Surrogate-model predictions

At the ML-HSE06 level, the 1NN complex of substitutional Fe on the Hf site with the N interstitial in ferroelectric orthorhombic HfO2 (remark: shallow levels aren't counted) shows a +2/+1 level, VBM-referenced of 1.3 eV. According to estimated HSE06, the Na interstitial adjacent to the N-on-O substitution in corundum (Al2O3) (remark: shallow levels aren't counted) has an energy of the +1/0 transition above the valence band top of 2.38 eV.